{"compound": "trigonal LuWIrO6", "space_group": "P-31c, #163", "system": "T = 300 K", "method": "ML-r2SCAN+U", "phonon frequency at which cumulative κ_lat reaches 50% of the total [1/cm]": 58}
{"compound": "Sc3SbO3", "space_group": "C2/m", "system": "at 300 K", "method": "ML-DFT-r2SCAN", "phonon frequency at which cumulative κ_lat reaches 50% of the total [1/cm]": 60}
{"compound": "orthorhombic Tl3AsSe4", "space_group": "Pnma, #62", "system": "T = 300 K", "method": "ML-r2SCAN+rVV10", "phonon frequency at which cumulative κ_lat reaches 50% of the total [1/cm]": 17}
{"compound": "monoclinic Rb4Ba2TeO7", "space_group": "C2/c, #15", "system": "T = 300 K", "method": "ML-DFT-r2SCAN", "phonon frequency at which cumulative κ_lat reaches 50% of the total [1/cm]": 38}
{"compound": "rhombohedral SrCo2SnO6", "space_group": "R-3, #148", "system": "T = 300 K", "method": "ML-DFT-r2SCAN", "phonon frequency at which cumulative κ_lat reaches 50% of the total [1/cm]": 84}
{"compound": "Mn3Rh6Se8S4", "space_group": "Pnna", "system": "at 300 K", "method": "ML-DFT-r2SCAN", "phonon frequency at which cumulative κ_lat reaches 50% of the total [1/cm]": 45}
{"compound": "SrFe2(P2O7)F2", "space_group": "Pmmn", "system": "at 300 K", "method": "ML-r2SCAN+U", "phonon frequency at which cumulative κ_lat reaches 50% of the total [1/cm]": 62}
{"compound": "monoclinic Bi2O2(TeO4)", "space_group": "C2/c, #15", "system": "T = 300 K", "method": "ML-DFT-r2SCAN", "phonon frequency at which cumulative κ_lat reaches 50% of the total [1/cm]": 46}
{"compound": "monoclinic Gd2Mg2Si7Sn14O47", "space_group": "Cm, #8", "system": "T = 300 K", "method": "ML-r2SCAN+U", "phonon frequency at which cumulative κ_lat reaches 50% of the total [1/cm]": 61}
{"compound": "trigonal Sr2(GeN2)F2", "space_group": "P-3m1, #164", "system": "T = 300 K", "method": "ML-DFT-r2SCAN", "phonon frequency at which cumulative κ_lat reaches 50% of the total [1/cm]": 75}
{"compound": "La3SbO3", "space_group": "C2/m", "system": "at 300 K", "method": "ML-DFT-r2SCAN", "phonon frequency at which cumulative κ_lat reaches 50% of the total [1/cm]": 44}
{"compound": "monoclinic LaAu2(SO4)4", "space_group": "C2/m, #12", "system": "T = 300 K", "method": "ML-DFT-r2SCAN", "phonon frequency at which cumulative κ_lat reaches 50% of the total [1/cm]": 43}
{"compound": "tetragonal AlGaSnS4", "space_group": "I-4, #82", "system": "T = 300 K", "method": "ML-DFT-r2SCAN", "phonon frequency at which cumulative κ_lat reaches 50% of the total [1/cm]": 31}
{"compound": "cubic Bi3InO6", "space_group": "Ia-3, #206", "system": "T = 300 K", "method": "ML-DFT-r2SCAN", "phonon frequency at which cumulative κ_lat reaches 50% of the total [1/cm]": 33}
{"compound": "monoclinic LiCd4InSi2As8", "space_group": "P21, #4", "system": "T = 300 K", "method": "ML-r2SCAN+rVV10", "phonon frequency at which cumulative κ_lat reaches 50% of the total [1/cm]": 24}
{"compound": "triclinic SiBi2TeSe3", "space_group": "P-1, #2", "system": "T = 300 K", "method": "ML-r2SCAN+rVV10", "phonon frequency at which cumulative κ_lat reaches 50% of the total [1/cm]": 24}